Estimates for ideal, clean interfaces

| Crystal | Method | Work per unit area to separate the interface into two free surfaces [J/m^2] |
|---|---|---|
| AlAs(110)/Ag2ZnSnS4(103) interface | ML-r2SCAN+rVV10 | 1.07 |